# ML estimates for known or invented materials (not simulated directly)

When Zn3BeTe4 [C222] is calculated with ML-r2SCAN, the electronic contribution to the dielectric constant from r2SCAN is 7.60.